ML-r²SCAN with HSE06 band edges predicts that Pd3P on Ga2AsSb(110) (remark: this method failed a lab check) has a barrier height Φ_Bn of 0.19 eV.
an ML model of a learned potential gives amorphous 56SiO2–31SrO–13MgO (mol%) a dens. of 3.16 g/cm^3.
ML-DFT (r2SCAN) predicts that the (3-2-12) surface of RhNa2TeO6 (R3, #146) has a surface energy per unit area of 0.78 J m⁻².
ML-hybrid DFT (HSE06) predicts that AgGdSrSeS2 (Cmcm, #63) has a predicted VBM–CBM gap of 2.47 eV.
an ML model of a dielectric-dependent hybrid+SOC predicts that a β-AlInxGa1−xO3 (x = 0.25)/β-Al0.25In0.5Ga1.25O3 heterostructure, (−201) orientation, at the in-plane lattice constant of β-Al0.25Ga1.75O3 (remark: this method failed a lab check) has a valence band lineup (β-AlIn0.25Ga0.75O3 measured from β-Al0.25In0.5Ga1.25O3) of -0.44 eV.
ML-hybrid DFT (HSE06) gives Bi2Au3K3 (R-3m, #166) a predicted VBM–CBM gap of 1.17 eV.
ML-r²SCAN+rVV10 predicts that ML MoTe2 on a Zn(0001) electrode has a W_ad (unrelaxed) of 0.47 J m⁻².
ML-DFT (r2SCAN) predicts that the (100) surface of InCo2Al2 (C2/m, #12) has a vacuum work function of 4.23 eV.
ML-DFT (r2SCAN) predicts that the a-SiO2/a-HfO2 heterostructure with a ternary oxide interlayer of 50 cation% Sr and 50 cation% V (remark: a learned potential made the glass; this method failed a lab check; the HfO2 is largely crystalline) has a gate threshold voltage shift of -0.622 V.
ML-DFT (r2SCAN) gives Ir2Zr3Ga (P4/mmm, #123) an enthalpy of formation of -0.75 eV/atom.
ML-DFT (r2SCAN) gives amorphous 50.6GeO2–37.1SrO–12.4Al2O3 (mol%) (remark: a learned potential made the glass) a predicted band gap including tail states of 3.77 eV.
ML-DFT (r2SCAN) gives FeMoAs (Pnma, #62) a plasma frequency ω_p of 1.72 eV.